Surrogate-model predictions

1. P42/mnm MgF2(100) grown on F-43m BeSe(110): estimated r2SCAN+rVV10 work of separation 0.9 J/m²
2. Fm-3m Co2FeAl(100) grown on Fd-3m CoAl2O4(100): estimated r2SCAN+rVV10 (remark: this method failed a lab check: work of separation) work of separation 2.5 J/m²
3. P-6m2 MoC(10-10) grown on P42/mnm MoO2(100): estimated r2SCAN+rVV10 work of separation 1.6 J/m²
4. Pnnm PtGe2(110) grown on Pm-3m BaSnO3(100): estimated r2SCAN+rVV10 (remark: this method failed a lab check: work of separation) work of separation 1.3 J/m²
5. I4/mmm WSi2(110) grown on P63/mmc RhTe(10-10): estimated r2SCAN+rVV10 work of separation 1.9 J/m²
6. P42/mnm MgF2(101) grown on Pnma SnSe(100): estimated r2SCAN+rVV10 work of separation 0.3 J/m²
7. Pm-3m ZrRu(100) grown on Cmcm NiB(110): estimated r2SCAN+rVV10 work of separation 4.2 J/m²
8. P-31c Ti6O(10-10) on P-31m Ta2N(0001): estimated r2SCAN+rVV10 work of separation 4.7 J/m²
9. Fm-3m ErAs(100) grown on I-42d CuInSe2(110): estimated r2SCAN+rVV10 (remark: this method failed a lab check: work of separation) work of separation 0.8 J/m²
10. P63/mmc CrSb(10-10) grown on Pm-3m KZnF3(110): estimated r2SCAN+rVV10 (remark: this method failed a lab check: work of separation) work of separation 0.7 J/m²
11. R-3m MoB2(01-12) grown on R-3m Ba2NF(0001): estimated r2SCAN+rVV10 (remark: this method failed a lab check: work of separation) work of separation 1.3 J/m²
12. R-3m MoB2(01-12) grown on Pnma GeSe(100): estimated r2SCAN+rVV10 (remark: this method failed a lab check: work of separation) work of separation 1.6 J/m²
13. Ccce AuSn4(010) grown on R-3m Ba2PCl(10-14): estimated r2SCAN+rVV10 (remark: this method failed a lab check: work of separation) work of separation 0.9 J/m²
14. Im-3m Ta(111) on Pm-3m ZrRh3(111): estimated r2SCAN+rVV10 work of separation 4.6 J/m²
15. Cmcm Zr3AlN(001) on Pnma CoB(001): estimated r2SCAN+rVV10 work of separation 3.9 J/m²
16. P63/mmc Ti(0001) grown on Cmc21 Rb2S3(110): estimated r2SCAN+rVV10 (remark: this method failed a lab check: work of separation) work of separation 2.5 J/m²
17. P63/mcm Y5Si3(0001) grown on R-3m KDyS2(0001): estimated r2SCAN+rVV10 (remark: this method failed a lab check: work of separation) work of separation 1.2 J/m²
18. I4/m Hf5Te4(110) grown on P4/mmm PdHg(101): estimated r2SCAN+rVV10 work of separation 1.4 J/m²
19. P63/mcm Zr5Ge3(0001) grown on P-3m1 La2O2Se(0001): estimated r2SCAN+rVV10 (remark: this method failed a lab check: work of separation) work of separation 1.7 J/m²
20. Pm-3n Nb3Te(100) grown on I4/mmm TiGa3(001): estimated r2SCAN+rVV10 work of separation 3.3 J/m²
21. Fd-3m Bi2Ru2O7(100) on Fm-3m Cu(100): estimated r2SCAN+rVV10 work of separation 1.7 J/m²
22. Pm-3m SmRh(100) grown on Pm-3m LaZn(110): estimated r2SCAN+rVV10 work of separation 3.1 J/m²
23. CuPd(110) on C(111) (diamond structure): estimated r2SCAN+rVV10 (remark: this method failed its lab check) work of separation 1.8 J/m²
24. P-6m2 WC(10-11) grown on P63/mmc Ti(10-10): estimated r2SCAN+rVV10 work of separation 4.9 J/m²
25. Pm-3n Nb3Pt(111) grown on C2/m TaTe2(20-1): estimated r2SCAN+rVV10 work of separation 2.5 J/m²
26. Fm-3m MgO(100) grown on Fm-3m TbN(100): estimated r2SCAN+rVV10 work of separation 0.6 J/m²
27. P-6m2 WC(10-11) on I-42m Zr3GeO8(101): estimated r2SCAN+rVV10 (remark: this method failed a lab check: work of separation) work of separation 2.4 J/m²
28. Fm-3m NaCl(110) grown on I41/a SrMoO4(001): estimated r2SCAN+rVV10 work of separation 0.5 J/m²
29. P-4m2 AlInAs2(001) [zincblende (100)] grown on F-43m InP(100): estimated r2SCAN+rVV10 work of separation 1.7 J/m²
30. C2/m Sr2Ru3O10(10-1) grown on Pm-3m LaCd(100): estimated r2SCAN+rVV10 work of separation 6.4 J/m²
31. Pt3Sn(111) on C(0001) (graphite type): estimated r2SCAN+rVV10 (remark: this method failed its lab check) work of separation 0.4 J/m²
32. P-3m1 MgI2(0001) grown on P41212 SiO2(001): estimated r2SCAN+rVV10 work of separation 0.3 J/m²